ML-r²SCAN predicts that the Hf3V/a-Al2O3 interface, with 2 interfacial O atoms per nm² (remark: a learned potential made the glass) has a work of separation with slabs frozen at the interface geometry of 3.58 J m⁻².